1. B1 H6 Mn2 (Fm$\bar{3}$m, #225): ML-PBEsol modulus of rigidity (G) 55 GPa
2. ScCo$_2$ contact on AlAs(110): ML-r²SCAN with HSE06 band edges (remark: this method failed a lab check) electron Schottky barrier 0.62 eV
3. Fe$_2$Te$_2$S in bilayer form: ML-r²SCAN+rVV10 (remark: this method failed a lab check) work of separation W$_{sep}$ 0.334 J/m²
4. Nb3Al (Pm-3n), Nb migration by the interstitial mechanism, path: the easiest: ML-r²SCAN on a learned potential's paths E$_{mig}$ 0.15 eV
5. Ca1 Cr1 O4 (P2/c, #13), neutral vacant O site, O-rich limit: ML-r²SCAN formation energy E$_f$ 1.92 eV
6. Pt(001) on Al2SiO5(101) (andalusite structure): ML-r²SCAN+rVV10 with HSE06 band edges electron Schottky barrier 3.63 eV
7. Cu4 V1 (Im$\bar{3}$m, #229): ML-r²SCAN modulus of rigidity (G) 57 GPa
8. a-Te$_{0.74}$Sb$_{0.14}$Si$_{0.12}$: ML-r²SCAN (remark: a learned potential made the glass) static relative permittivity 27.0
9. amorphous As31Te37Se32: ML-r²SCAN+rVV10 (remark: a learned potential made the glass) formation energy 0.06 eV per atom
10. a-Ga$_{0.54}$Nb$_{0.31}$Al$_{0.15}$O$_x$: ML-r²SCAN (remark: a learned potential made the glass) static relative permittivity 13.3
11. Ag2 Be1 Ge1 Te5 Zn1 (010) surface (Pc, #7): an ML model of the study of adsorption in HSE06+D4 (starting from r²SCAN's structures) adsorption energy of chlorine from HSE06 with the D4 dispersion correction -0.13 eV
12. a-Se$_{0.49}$Ge$_{0.37}$Ga$_{0.14}$: ML-r²SCAN (remark: a learned potential made the glass) static relative permittivity 19.1
13. NiO3 (Pmma): ML-r²SCAN bulk modulus B$_0$ 99 GPa
14. InS(101) [Pnnm] grown on Ge(110) [Fd$\bar{3}$m]: ML-r²SCAN+rVV10 (remark: this method failed a lab check) W$_{sep}$ 0.93 J/m²
15. a-Se$_{0.66}$Si$_{0.19}$Ge$_{0.09}$Ga$_{0.06}$: an ML model of a learned potential dens. 3.54 g/cm3
16. Al3 Li1 P2 S2 (P$\bar{4}$m2, #115), temperature: 300: ML-r²SCAN isotropic average of the lattice thermal conductivity tensor at room temperature without isotopic disorder (phonon Boltzmann equation, r2SCAN meta-GGA) 39 W/mK